Neural-network predictions (not calculations):

orthorhombic Sr5Al2N4 in Cmce
functional: ML-r²SCAN
Debye temperature T_D: 345 K

cubic Hf6AgHg in Pm-3
functional: ML-r2SCAN+rVV10
elastic constant C12: 64 GPa